Crystal & Symmetry & System & Functional & Remark & Result \\
\hline
C$_{6}$H$_{6}$KLiO$_{7}$ & P$\bar{1}$, No. 2 & - & ML-HSE & - & predicted E$_{gap}$ 6.18 eV \\
Nb$_{2}$SMo$_{2}$O$_{14}$ & Pnma, No. 62 & - & ML-r2SCAN+rVV10 & - & predicted E$_{gap}$ 2.35 eV \\
LaTi6P4 & I4/mmm & - & ML-r²SCAN & - & formation energy -1.17 eV per atom \\
Zn0.125Cd0.8125Mg0.0625Se/CdS0.0625Te0.9375 on MgTe(001) & - & - & ML-HSE06 with spin–orbit coupling & this method failed a lab check & valence band step from the second layer to the first layer -0.51 eV \\
NiAl/ZnS (001) contact & - & - & ML-r2SCAN with HSE06 band edges & this method failed a lab check & electron Schottky barrier 1.24 eV \\
CsCo$_{2}$As$_{2}$ & P$\bar{3}$m1, No. 164 & - & ML-r²SCAN & - & predicted E$_{gap}$ 0.00 eV \\
orthorhombic Si$_{2}$CN$_{4}$ (100) covered by hexagonal Ti$_{5}$Si$_{3}$ (10$\bar{1}$0) & - & - & ML-r2SCAN+rVV10 with HSE06 band edges & this method failed a lab check & electron Schottky barrier 2.70 eV \\
Cs4Ta2SbWAu2 & Amm2 & - & ML-r2SCAN+rVV10 & - & predicted E$_{gap}$ 0.00 eV \\
V (110) contact to 1L-PtS$_{2}$ & - & - & ML-r2SCAN+rVV10 with HSE06 band edges & this method failed a lab check & electron Schottky barrier 1.86 eV \\
amorphous Ta76B24 oxide & - & - & ML-r²SCAN & a learned potential made the glass & static dielectric constant ε$_{0}$ 15.1 \\
KLiSe & P4/nmm, No. 129 & K_Li–Li_K double antisite, charge: 0 & ML-r²SCAN & - & energy cost of swapping two nearby atoms 2.02 eV \\
Rh(Al) alloy at 600 K & - & - & ML-r²SCAN & - & Gibbs energy of GB segregation -0.18 eV \\
PdAuSnSb & P3m1 & - & ML-r²SCAN & - & formation energy -0.26 eV per atom \\
melt-quenched amorphous Si$_{0.65}$Sr$_{0.2}$Zn$_{0.15}$O$_{x}$ & - & - & ML-r2SCAN+rVV10 & a learned potential made the glass & Young's modulus (Y) 63 GPa \\
Cd3(AsO4)2 & P21/c & interstitial H, in the growth that favours it most & ML-r2SCAN with HSE06 band edges & further charges may be stable & formation energy (E$_{F}$ = E$_{g}$/2) -0.45 eV \\
Sr$_{3}$Au$_{8}$Ge$_{3}$ & Pnnm, No. 58 & - & ML-r²SCAN & - & formation energy -0.55 eV per atom \\
La$_{4}$NiS$_{3}$ & P2/c, No. 13 & - & ML-GGA-PBEsol & - & electrical resistivity at 300 K 102 μΩ cm \\
R-3m CuRhO2(01-12) on I-42d CuInS2(101) & - & - & ML-r2SCAN+rVV10 & this method failed a lab check & work of separation 1.08 J m⁻² \\
Al$_{0.0625}$Ga$_{0.9375}$As$_{0.375}$P$_{0.625}$/Ga$_{0.5625}$Al$_{0.4375}$As (substrate: GaAs(001)) & - & - & ML-HSE06 with spin–orbit coupling & this method failed a lab check & valence band step from the second layer to the first layer 0.05 eV \\
AlIr/ZrO$_{2}$ & - & - & ML-r²SCAN & a learned potential made the glass; this method failed a lab check & effective metal work function 4.07 eV \\
Fe$_{3}$S$_{3}$Ga$_{2}$ & Pmmm, No. 47 & - & ML-r²SCAN & - & Drude plasma frequency 1.65 eV \\
KMnNi$_{2}$(BO$_{3}$)$_{2}$F & P$\bar{3}$1c, No. 163 & (0001) surface plane, from the bulk band edges & ML-r²SCAN & - & valence band maximum below the vacuum level 3.41 eV \\
melt-quenched amorphous W$_{0.57}$Al$_{0.29}$Lu$_{0.14}$O$_{x}$ & - & - & ML-r²SCAN & a learned potential made the glass & static dielectric constant ε$_{0}$ 8.7 \\
monolayer α-In2Se3 (octahedral In down) on As(0001) & - & - & ML-r2SCAN+rVV10 & - & unrelaxed work of separation W$_{sep}$ 0.29 J m⁻² \\